Rough figures, taken from calculations and perturbed at random

approximate HSE06 predicts that substitutional S on the As site and a vacancy on the As sublattice on neighbouring sites in CuAu-I ordered InGaAs2 (an ordered alloy) has a transition level below conduction band (+2/0) of 0 eV.

approximate HSE06 gives the nearest-neighbour configuration of one Ta atom in place of a host Hf atom and Zr occupying one Hf site in HfO2 (Pca21) a transition level below conduction band (-1/-3) of 0.79 eV.

approximate HSE06 predicts that a complex of arsenic in place of one nitrogen atom and substitutional indium on the gallium sublattice in hexagonal GaN has an energy of the +1/0 transition below the conduction band bottom of 2.56 eV.

approximate HSE06 predicts that N substituting for C next to substitutional Cl on the C site in 4H-SiC (P63mc) (remark: Cl_C–N_C(+4) may not be converged) has a E_C − ε(+4/+3) of 1.44 eV.